V<sub>2</sub>AlC(0001)/BaO(100) interface / ML-r2SCAN+rVV10 with HSE06 band edges (remark: this method failed a lab check) / n-type SBH: 0.34 eV
Pt<sub>2</sub>Si<sub>3</sub>(0001)/SiO<sub>2</sub>(001) (P4<sub>1</sub>2<sub>1</sub>2) interface / ML-r2SCAN+rVV10 with HSE06 band edges (remark: this method failed a lab check) / n-type SBH: 3.44 eV
WC(10-10)/V<sub>2</sub>MoO<sub>8</sub>(010) interface / ML-r2SCAN+rVV10 with HSE06 band edges (remark: this method failed a lab check) / n-type SBH: 0.01 eV
CuMnAs(100)/SrCaGe(001) interface / ML-r2SCAN+rVV10 with HSE06 band edges (remark: this method failed a lab check) / n-type SBH: 0.60 eV
V<sub>2</sub>AlC(0001)/La<sub>2</sub>O<sub>2</sub>Se(0001) interface, coincidence cell 3 / ML-r2SCAN+rVV10 with HSE06 band edges (remark: this method failed a lab check) / n-type SBH: 0.60 eV
Fd-3m TiW(110) [bcc (110)] on Cmcm Ta3N5(001) / ML-r2SCAN+rVV10 with HSE06 band edges (remark: this method failed a lab check) / n-type SBH: 0.04 eV
Pm-3m LaCd(110) on F-43m AlP(110) / ML-r2SCAN+rVV10 with HSE06 band edges (remark: this method failed a lab check) / n-type SBH: 0.48 eV
Pt(100)/NaH(100) interface / ML-r2SCAN+rVV10 with HSE06 band edges (remark: this method failed a lab check) / n-type SBH: 1.09 eV
SrPd<sub>5</sub>(10-10)/triclinic HfZrO<sub>4</sub>(101) [baddeleyite (-101)] interface / ML-r2SCAN+rVV10 with HSE06 band edges (remark: this method failed a lab check) / n-type SBH: 1.80 eV
R-3m PtCoO2(11-20) on Pbca HfO2(011) / ML-r2SCAN+rVV10 with HSE06 band edges (remark: this method failed a lab check) / n-type SBH: 3.00 eV
K(110)/HfS<sub>2</sub>(0001) interface / ML-r2SCAN+rVV10 with HSE06 band edges (remark: this method failed a lab check) / n-type SBH: 0.24 eV
Nb<sub>3</sub>Pt(110)/Bi<sub>2</sub>Se<sub>3</sub>(0001) interface / ML-r2SCAN+rVV10 with HSE06 band edges (remark: this method failed a lab check) / n-type SBH: -0.48 eV